These calculated values have been blurred a little, so none is exact

compound; symmetry; system; method; remark; result
polar orthorhombic HfO2; -; Mg on Hf's site next to interstitial H; approximate HSE06; the host may rearrange around Mg_Hf(0); binding energy (positive if they attract) (between neutral defects) 4.66 eV
4H-SiC; P63mc; interstitial O atom and interstitial O side by side; approximate HSE06; -; binding energy with pair and constituents neutral 0.85 eV
Al2O3; -; Ta in interstitial configuration carrying total charge +2, θ-phase, unpaired electrons: 1; approximate r2SCAN; -; kinetic barrier to long-range diffusion (along [0 0 1]) 1.74 eV
wurtzite AlN; P63mc; scandium replacing an aluminum atom beside lithium replacing an aluminum atom; approximate HSE06; -; energy gain upon Li_Al(+1) + Sc_Al(0) → Li_Al–Sc_Al(+1) 0.14 eV
m-ZrO2; -; Ti occupying one Zr site and Ga substituting for Zr on neighbouring sites; approximate HSE06; -; stabilization energy of the pair in Ga_Zr(0) + Ti_Zr(0) → Ga_Zr–Ti_Zr(0) -0.02 eV
monoclinic Ga2O3; -; first-neighbour pair formed by the Zn_Ga substitutional defect and the Li_Ga substitutional defect; approximate HSE06; -; thermodynamic 0/-1 level above the valence band 1.71 eV
2H-MoS2; -; vacancy on the Mo site beside a Se atom occupying a S site; approximate HSE06; -; 0/-1 ionization level above the VBM -0.03 eV
wurtzite GaN; -; Fe on Ga's site next to interstitial N; approximate HSE06; -; binding energy of the neutral pair 0.69 eV
beta-Si3N4; -; O_N-V_Si pair; approximate HSE06; "the host may rearrange around O_N–v_Si(+1); O_N–v_Si can rearrange into a lower defect; v_Si can rearrange into a lower defect"; complex binding energy, O_N(+1) + v_Si(0) → O_N–v_Si(+1) 2.03 eV
MgO; Fm-3m; complex of F on the O sublattice and F occupying one O site at nearest-neighbour separation; approximate HSE06; -; association energy for F_O(+1) + F_O(+1) + 2 e⁻ → F_O–F_O(0) 0.46 eV
cubic GaAs; -; As vacancy with Se on the As sublattice as its nearest neighbour; approximate HSE06; "the host may rearrange around Se_As–v_As(0); Se_As–v_As can rearrange into a lower defect; v_As can rearrange into a lower defect"; binding energy evaluated at mid-gap -0.01 eV
α-quartz SiO2; -; Sn in place of one Si atom next to an extra, interstitial O atom; approximate HSE06; -; reaction energy gain for Sn_Si(0) + O_i(+1) → Sn_Si–O_i(+1) 0.53 eV